Ca₂PtTiO₆ (Fm3̄m, no. 225), 300 K
functional: ML-DFT (r2SCAN)
phonon thermal conductivity of the isotopically pure crystal: 6.6 W m-1 K-1